{"compound": "CaNiCo2O6", "space_group": "Cmcm", "method": "ML-r2SCAN meta-GGA", "shear modulus [GPa]": 70}
{"compound": "cubic Fe2 Ga1 Ge3 Ir1 W2", "space_group": "F-43m", "method": "ML-HSE06 hybrid DFT", "electronic permittivity": 24.0}